Neural-network predictions for materials that may not exist

KLi3Co2Br8 (P2)
functional: ML-r2SCAN+U
remark: without LO-TO splitting
highest zone-center phonon: 324 cm⁻¹

GaHfRh4Zn2 (P4/mmm)
functional: ML-r2SCAN
phonon-limited resistivity at 300 K: 7.4 μΩ cm